Estimated by a model fitted to DFT

Q: What does ML-estimated HSE06 give for the Mo_Al-Ni_i pair in alpha-Al2O3 (remark: shallow levels aren't counted)?
A: The transition level above valence band (+5/+4) is 0.8 eV.

Task: estimate the estimated HSE06 result for one O atom in an interstitial position with one Cu atom in an interstitial position as its nearest neighbour in c-In2O3 (remark: shallow levels aren't counted).
Answer: location of ε(+3/+2) above the valence band edge 0.35 eV

Q: What does ML-predicted HSE06 give for substitutional palladium on the silicon sublattice paired with a F_i interstitial in silicon (remark: shallow levels aren't counted)?
A: The +1/0 charge-state transition energy above the VBM is 0.62 eV.

Task: estimate the estimated HSE06 result for the nearest-neighbour configuration of the Fe interstitial and La at a site normally held by Zn in ZnTe (space group F-43m) (remark: shallow levels aren't counted).
Answer: E(+2/+1) − E_VBM 0.57 eV

Task: estimate the ML-estimated HSE06 result for one O atom in place of a host N atom adjacent to one Sr atom in place of a host Al atom in wurtzite AlN (remark: shallow levels aren't counted).
Answer: ε(+1/0) − E_V 0.68 eV

Task: estimate the ML-estimated HSE06 result for a nearest-neighbor pair of Mg substituting for Ca and As in place of one F atom in fluorite CaF2 (remark: shallow levels aren't counted).
Answer: +3/+2 level, VBM-referenced 2.41 eV

Task: estimate the surrogate HSE06 result for tungsten replacing a hafnium atom paired with the zirconium vacancy in HfZrO4 (space group Pc) (an ordered alloy) (remark: shallow levels aren't counted).
Answer: thermodynamic -7/-8 level above the valence band 5.51 eV

Task: estimate the ML-HSE06 result for Mg on Si's site next to Sn on Si's site in β-Si3N4 (space group P63/m) (remark: shallow levels aren't counted).
Answer: -1/-2 level relative to the VBM 1.56 eV

Q: What does ML-estimated HSE06 give for one Be atom in place of a host Si atom and a single B atom replacing C on neighbouring sites in 3C-SiC (remark: shallow levels aren't counted)?
A: The ε(-1/-2) − E_V is 2.04 eV.

Task: estimate the ML-estimated HSE06 result for a nearest-neighbor pair of nitrogen at an oxygen site and substitutional aluminum on the gallium sublattice in β-Ga2O3 (remark: shallow levels aren't counted).
Answer: ε(+1/0) − E_V 1.67 eV

Task: estimate the estimated HSE06 result for the In_Sn substitutional defect with the Hf_Sn substitutional defect as its nearest neighbour in rutile SnO2 (space group P42/mnm) (remark: shallow levels aren't counted).
Answer: 0/-1 ionization level above the VBM 0.75 eV

Q: What does ML-HSE06 give for a nearest-neighbor pair of a Mn interstitial and a F_i interstitial in m-HfO2 (remark: shallow levels aren't counted)?
A: The ε(0/-1) above the valence band maximum is 3.76 eV.

Task: estimate the ML-HSE06 result for the C_O substitutional defect directly beside C on the O sublattice in wurtzite ZnO (remark: shallow levels aren't counted).
Answer: 0/-1 ionization level above the VBM 2.46 eV

Task: estimate the ML-HSE06 result for substitutional titanium on the indium sublattice beside beryllium at a gallium site in crystalline InGaZnO4, with Ga and Zn ordered in rows (remark: shallow levels aren't counted).
Answer: +1/0 thermodynamic level (from VBM) 0.48 eV

Task: estimate the ML-HSE06 result for the Cu_La-Te_O complex in hexagonal La2O3 (remark: shallow levels aren't counted).
Answer: 0/-2 level relative to the VBM 2.3 eV

Task: estimate the surrogate HSE06 result for Cu on Ga's site next to F on N's site in wurtzite GaN (remark: shallow levels aren't counted).
Answer: +1/0 charge-state transition energy above the VBM 0.72 eV